Surrogate-model predictions

[ML-estimated HSE06] germanium, Sb_Ge–Cr_i pair: pair binding energy for (Sb_Ge–Cr_i)^2+ from Sb_Ge^1+ + Cr_i^1+ (energy released on pairing) = -0.18 eV
[ML-HSE06] magnesium oxide, Re_Mg–v_O pair: pair binding energy for (Re_Mg–v_O)^0 from Re_Mg^0 + v_O^0 (energy released on pairing) = 0.87 eV
[ML-predicted HSE06] alpha-quartz SiO2 (space group P3221), Lu on Si's site next to P on Si's site: pair binding energy for neutral pair from neutral constituents (energy released on pairing) = 6.1 eV
[surrogate HSE06] gallium arsenide, As_Ga–v_Ga pair: pair binding energy for EF at the VBM (energy released on pairing) = 0.72 eV
[ML-predicted HSE06] diamond (carbon), F_C–Si_C pair: pair binding energy for (F_C–Si_C)^2+ from F_C^2+ + Si_C^0 (energy released on pairing) = 1.92 eV
[estimated HSE06] wurtzite AlN (space group P63mc), Nb on Al's site next to interstitial H: pair binding energy for (Nb_Al–H_i)^1+ from Nb_Al^2+ + H_i^1- (energy released on pairing) = 2.27 eV
[ML-HSE06] Cu2O (space group Pn-3m), Hf on Cu's site next to Mg on Cu's site: pair binding energy for (Hf_Cu–Mg_Cu)^2+ from Hf_Cu^1+ + Mg_Cu^1+ (energy released on pairing) = -0.21 eV
[surrogate HSE06] rutile germanium dioxide, B_Ge–C_O pair: pair binding energy for (B_Ge–C_O)^3+ from B_Ge^1- + C_O^4+ (energy released on pairing) = 3.87 eV
[ML-predicted HSE06] silicon, C_i–Ni_i pair: pair binding energy for (C_i–Ni_i)^0 from C_i^0 + Ni_i^0 (energy released on pairing) = 0.88 eV
[surrogate HSE06] 2H-MoS2 (space group P63/mmc), Sn on Mo's site next to Ta on Mo's site: pair binding energy for (Sn_Mo–Ta_Mo)^1- from Sn_Mo^0 + Ta_Mo^1- (energy released on pairing) = -0.07 eV
[ML-predicted HSE06] gallium nitride, Mn_Ga–Zr_Ga pair: pair binding energy for (Mn_Ga–Zr_Ga)^2+ from Mn_Ga^1+ + Zr_Ga^1+ (energy released on pairing) = -0.23 eV
[estimated HSE06] hafnon (hafnium silicate), N_O–Re_Hf pair: pair binding energy for EF at the VBM (energy released on pairing) = -3.62 eV